Estimates, from a fitted model

Fe5Si sample notes — ML-estimated shear modulus should be 70 GPa. Ni1.824Cu1.216Al0.88Ta0.08 sample notes — ML-estimated shear modulus should be 62 GPa.